Approximate values from a learned model for known or invented materials (not first-principles results).

When amorphous 76.6ZnO·17ZrO₂·6.4Na₂O is calculated with ML-r2SCAN (remark: a learned potential made the glass), the ε(0) is 14.1. We ran ML-r2SCAN on amorphous 68.4SiO₂·31.6La₂O₃ (remark: a learned potential made the glass) and found that its ε(0) is 13.5.